Q: What does ML-r²SCAN with hybrid band edges give for an amorphous La0.7Y0.3O1.5/monolayer MoS2 stack (remark: a learned potential made the glass; this method failed a lab check)?
A: The conduction band offset ΔE_c (positive if lower in MoS2) is 3.71 eV.

Task: estimate the ML-DFT-HSE06 result for Ga6 Mo1 O12 (R-3, No. 148).
Answer: predicted electronic band gap 3.70 eV

Task: estimate the ML-RPBE result for the (001) surface of Al5 F1 Pd2 (Immm, No. 71).
Answer: E_ads(H) from RPBE -0.16 eV

Q: What does ML-r²SCAN+rVV10 give for a SrS (100)/TaON (11-1) junction (remark: this method failed a lab check)?
A: The work of separation W_sep is 0.62 J/m^2.

Q: What does ML-DFT-r2SCAN give for the (001) surface of BaSr2Nb2ZnO9 (C2/m) (from the bulk band edges)?
A: The ionization potential (IP) is 4.80 eV.

Q: What does ML-DFT-HSE06 give for Co3 Cr2 Nb6 O28 Si4 (Pbcn, No. 60)?
A: The high-frequency dielectric constant is 4.35.

Task: estimate the ML-r²SCAN+rVV10 result for the (001) surface of arsenic trisulfide (Pnma, No. 62) (from the bulk band edges).
Answer: ionization potential (IP) 5.57 eV

Task: estimate the ML-DFT-r2SCAN result for Mg3 Mo2 O9 (P21/m, No. 11).
Answer: predicted electronic band gap 4.05 eV

Task: estimate the ML-r²SCAN+rVV10 result for amorphous Se92Nb8 oxide (remark: a learned potential made the glass).
Answer: ΔE_f -1.19 eV atom⁻¹

Q: What does ML-DFT-HSE06 give for Al2 Pd9 Sc1 (P4/mmm, No. 123)?
A: The predicted electronic band gap is 0.00 eV.

Task: estimate the ML-HSEsol result for Rb2Zn2SbAs (P-6m2).
Answer: E_form -0.49 eV atom⁻¹

Task: estimate the ML-r²SCAN+rVV10 result for monolayer ZrSe3 on a TaN (100) electrode.
Answer: unrelaxed work of separation W_sep 3.01 J/m^2

Task: estimate the ML-r²SCAN, quasi-harmonic to first order result for Ba1 Ga2 Si2 (Aem2, No. 39).
Answer: mean linear thermal expansion coefficient at room temperature from r2SCAN 12.9 ppm/°C

Q: What does ML-DFT-HSE06 give for Ba1 Bi1 Mn1 Sn1 (I4/mmm, No. 139)?
A: The predicted electronic band gap is 0.00 eV.

Q: What does ML-DFT-r2SCAN give for Au2Pb on InAlP2(001)?
A: The interface energy E_int is 0.43 J/m^2.

Q: What does ML-DFT-r2SCAN give for the (001) surface of PbZr2H2 (P4/nmm)?
A: The surface formation energy is 0.55 J/m^2.

Task: estimate the ML-r²SCAN+U result for Ag2SnMnF8 (I-4m2).
Answer: predicted electronic band gap 1.59 eV

Task: estimate the ML-HSE06 on a learned potential's paths result for Be vacancy (V(Be)) diffusion in Be1 S6 Ta2 (Pnma, No. 62) (ion charge: 2, path: the easiest).
Answer: barrier height for migration 1.39 eV

Task: estimate the ML-r²SCAN+rVV10 result for As6 Co3 Ir9 P13 Sn4 (Pmma, No. 51).
Answer: predicted electronic band gap 0.00 eV

Q: What does ML-DFT-r2SCAN give for Ga3 Mn1 Ni4 (P6/mmm, No. 191)?
A: The average linear thermal expansivity at room temperature is 13.2 ppm/°C.

Q: What does ML-DFT-r2SCAN give for Tm2O3 (P-3m1)?
A: The static dielectric constant is 19.8.

Q: What does an ML model of a dielectric-dependent hybrid + spin-orbit coupling give for Ba0.5Sr0.5Hf0.5Sn0.5O3/SrZrO3, pseudomorphic on SrTiO3(001) (remark: this method failed a lab check)?
A: The conduction band offset ΔE_c (positive if lower in Ba0.5Sr0.5Hf0.5Sn0.5O3) is -0.85 eV.

Task: estimate the ML-DFT-r2SCAN result for Ag1 O8 Ta3 (Ibam, No. 72).
Answer: bulk modulus B_0 219 GPa

Q: What does ML-DFT-HSE06 give for As1 Ba6 I3 P1 Sb1 (C2/m, No. 12)?
A: The predicted electronic band gap is 1.57 eV.